{"compound": "Au7 Pd1", "space_group": "Fm3̄m", "method": "ML-r²SCAN", "B_0 [GPa]": 158}
{"compound": "rhombohedral KNdTe₂(0001)/rhombohedral CdCl₂(0001) interface", "method": "ML-r2SCAN+rVV10", "remark": "this method failed a lab check", "interfacial work of separation [J/m^2]": 0.17}
{"compound": "Al1 Bi3 Ga1 Ge2 In2", "space_group": "Pmm2", "method": "ML-r²SCAN", "unscreened plasma frequency [eV]": 4.82}
{"compound": "Mo1 Re1 V2", "space_group": "Fm3̄m", "method": "ML-r²SCAN", "B_0 [GPa]": 274}